Estimated by a model fitted to DFT

When a lead metaantimonate (11-20)/beryllium carbide (111) stack is calculated with ML-estimated r2SCAN+rVV10, the ideal work of separation (W_sep) is 1.83 J m-2.

When iridium(111) on top of B-terminated aluminium diboride-structured scandium diboride (11−21) is calculated with ML-estimated r2SCAN+rVV10 (remark: this method has passed no lab check, and failed one on pairs that react), the separation work is 5.27 J m-2.

When a tetragonal molybdenum dioxide (100)/tantalum ditelluride (20-1) stack is calculated with ML-estimated r2SCAN+rVV10, the ideal work of separation (W_sep) is 0.35 J m-2.

We ran ML-estimated r2SCAN+rVV10 on a MgCu2(111)/scandium digermanide (021) stack and found that its ideal work of separation (W_sep) is 2.69 J m-2.

When a gallium phosphide (111)B/lithium telluride (111) stack is calculated with ML-estimated r2SCAN+rVV10, the ideal work of separation (W_sep) is 0.68 J m-2.

We ran ML-estimated r2SCAN+rVV10 on a magnesium telluride (10-10)/aluminum tantalate (001) stack and found that its ideal work of separation (W_sep) is 0.57 J m-2.

When a niobium phosphide (001)/TaMoN(001) stack is calculated with ML-estimated r2SCAN+rVV10, the ideal work of separation (W_sep) is 2.74 J m-2.

We ran ML-estimated r2SCAN+rVV10 on I41md TaAs(001) on I4/mmm Sr2TiO4(001) (remark: this method failed a lab check: work of separation) and found that its ideal work of separation (W_sep) is 1.42 J m-2.

When an ytterbium disilicide (11-20)/thallium bismuth sulfide (0001) stack is calculated with ML-estimated r2SCAN+rVV10 (remark: this method failed a lab check: work of separation), the ideal work of separation (W_sep) is 0.61 J m-2.

We ran ML-estimated r2SCAN+rVV10 on Ca(001) on Y2SiO5(001) (X2 oxyorthosilicate structure) (remark: this method failed a lab check: a work of adhesion's change between two substrates) and found that its separation work is 1.26 J m-2.

We ran ML-estimated r2SCAN+rVV10 on a strontium fluoride (111)/Ba2HfS4(110) stack and found that its ideal work of separation (W_sep) is 0.51 J m-2.

When a RbSmSe2(10-14)/RbErS2(10-11) stack is calculated with ML-estimated r2SCAN+rVV10, the ideal work of separation (W_sep) is 0.45 J m-2.